Estimated by a model fitted to DFT

Within surrogate HSE06, a single La atom replacing Hf with Ba substituting for Hf as its nearest neighbour in m-HfO2 is found to have a fixed-charge binding energy for Ba_Hf(-2) + La_Hf(-1) → Ba_Hf–La_Hf(-3) of -0.08 eV. Within estimated HSE06, substitutional Sn on the Si sublattice paired with an extra, interstitial Fe atom in diamond cubic Si in Fd-3m is found to have a charge-conserving binding energy for Sn_Si(0) + Fe_i(0) → Sn_Si–Fe_i(0) of -0.01 eV.